Learned estimates of DFT results for materials that may not exist

Q: What does ML-r2SCAN+rVV10 shifted to the HSE06 gap give for orthorhombic Rb2NbSe3 (Cmcm)?
A: The RI (long-wavelength limit) is 2.38.